Approximate values from a learned model (not calculations)

Q: What does ML-r2SCAN+rVV10 give for ZnGdLiSe$_{3}$ (P2$_{1}$/c)?
A: The formation energy is -1.50 eV/atom.

Q: What does ML-r2SCAN+rVV10 give for Tl$_{4}$Te$_{3}$O$_{3}$ (R$\bar{3}$m)?
A: The formation energy is -0.58 eV/atom.

Q: What does ML-r2SCAN+rVV10 give for Sn$_{3}$Ag$_{3}$Te$_{6}$Se (C2/m)?
A: The formation energy is -0.17 eV/atom.

Q: What does ML-r2SCAN+U give for ordered Ta$_{0.75}$Nb$_{0.25}$O$_{5}$As (P2$_{1}$)?
A: The formation energy is -2.27 eV/atom.

Q: What does ML-r2SCAN give for HoCr14Ni11Au (P-62m)?
A: The formation energy is 0.04 eV/atom.

Task: estimate the ML-r2SCAN result for RbBeHF2 (P63/m).
Answer: formation energy -2.40 eV/atom

Q: What does ML-r2SCAN+rVV10 give for Sn$_{5}$Au$_{3}$P$_{6}$ (I$\bar{4}$3m)?
A: The formation energy is -0.06 eV/atom.

Task: estimate the ML-r2SCAN+rVV10 result for CdCs$_{6}$Br$_{6}$Cl$_{2}$ (P$\bar{1}$).
Answer: formation energy -1.92 eV/atom

Task: estimate the ML-r2SCAN result for Ba2HfOsO6 (Fm-3m).
Answer: formation energy -2.81 eV/atom

Q: What does ML-r2SCAN+rVV10 give for ReSi$_{8}$P$_{8}$Ru (P4$_{2}$/m)?
A: The formation energy is -0.25 eV/atom.

Q: What does ML-r2SCAN give for GaMnRuAs2 (I-4m2)?
A: The formation energy is -0.24 eV/atom.

Q: What does ML-r2SCAN give for In$_{3}$Pd$_{2}$IrY$_{3}$ (P$\bar{6}$2m)?
A: The formation energy is -0.85 eV/atom.